# Approximate values from a learned model for materials that may not exist

Co(10-10)/monolayer GaSe junction by ML-r2SCAN+rVV10 => unrelaxed interfacial cleavage energy 0.8 J/m2
amorphous W59B25Fe8P8 by ML-DFT (r2SCAN) (remark: a learned potential made the glass) => energy of formation ΔE<sub>f</sub> 0.1 eV per atom
Mg<sub>9</sub>Pt<sub>2</sub>Sr (I4<sub>1</sub>/amd) by ML-DFT (r2SCAN) => predicted band gap E<sub>g</sub> 0.0 eV
Bi<sub>3</sub>Rh (Im-3) by ML-DFT (r2SCAN) => shear elastic modulus 42 GPa
CrMn<sub>6</sub>N<sub>2</sub>Sn (P4/mmm) by ML-DFT (r2SCAN) => ω<sub>p</sub> 3.2 eV
Ga<sub>2</sub>Si<sub>4</sub>Ta<sub>3</sub> (C2), (001) facet by ML-DFT (r2SCAN) => vacuum work function 4.1 eV
AcH<sub>2</sub>In<sub>3</sub>O<sub>4</sub>P<sub>2</sub> (Cm) by ML-r2SCAN+U (remark: without LO-TO splitting) => maximum zone-center phonon frequency (no LO-TO splitting) 2880 1/cm
Td-WTe<sub>2</sub>/monolayer PbI<sub>2</sub> junction by ML-r2SCAN+rVV10 with HSE06 band edges (remark: this method failed a lab check) => n-type Schottky barrier 0.4 eV
Ba<sub>3</sub>FGaO<sub>4</sub> (Pnma), (100) facet, from the bulk band edges by ML-DFT (r2SCAN) => ionisation energy 5.0 eV
a-SiO<sub>2</sub>/Ir<sub>3</sub>Si interface by ML-DFT (r2SCAN) (remark: a learned potential made the glass; this method failed a lab check) => Φ<sub>m</sub>,eff 4.8 eV
BiTeO (C2/m), (10-1) surface by ML-r2SCAN+rVV10 => γ<sub>surf</sub> 0.4 J/m2
Co4Al2O9 (P-3c1) by ML-DFT (r2SCAN) => shear elastic modulus 158 GPa
LaRhAs (Pnma) by ML-DFT (r2SCAN) => enthalpy of formation -1.2 eV per atom
As<sub>2</sub>MgNi<sub>2</sub> (C2/m) by ML-DFT (r2SCAN) => ω<sub>p</sub> 4.4 eV
KErS2 (P63/mmc), S migration by the interstitial mechanism, path: the easiest by ML-HSE06 on a learned potential's paths => E<sub>mig</sub> 0.4 eV
film of TaB on GaN(000-1) by ML-r2SCAN with HSE06 band edges (remark: this method failed a lab check) => n-type Schottky barrier 0.2 eV
Sb4O(NO3)(PO4)3 (Cm) by ML-DFT (r2SCAN) => incompressibility 39 GPa
neodymium oxyselenide (Nd<sub>2</sub>O<sub>2</sub>Se) (P-3m1) by ML-r2SCAN+rVV10 => isotopically pure average lattice thermal conductivity at room temperature (r2SCAN, BTE) 15 W m⁻¹ K⁻¹
Th10Mg3Sc3 (Cmmm) by ML-DFT (r2SCAN) => predicted band gap E<sub>g</sub> 0.0 eV
Cu<sub>2</sub>NaNbPo<sub>4</sub> (Ama2) by ML-DFT (r2SCAN) => high-frequency dielectric constant 9
non-crystalline germanium niobium titanium hafnium oxide (Ge<sub>0.35</sub>Nb<sub>0.3</sub>Ti<sub>0.24</sub>Hf<sub>0.11</sub>O<sub>2.15</sub>) by ML-r2SCAN+rVV10 (remark: a learned potential made the glass) => energy of formation ΔE<sub>f</sub> -2.6 eV per atom
C<sub>10</sub>H<sub>10</sub>Br<sub>4</sub>ScN<sub>2</sub> (C2/c) by ML-r2SCAN+rVV10 => incompressibility 13 GPa
Bi<sub>2</sub>Cu<sub>2</sub>O<sub>2</sub>SSe (P4mm) by ML-DFT (r2SCAN) => hole mass 1.1 m0
InZr2SiN5 (Pbcn) by ML-DFT (r2SCAN) (remark: without LO-TO splitting) => maximum zone-center phonon frequency (no LO-TO splitting) 917 1/cm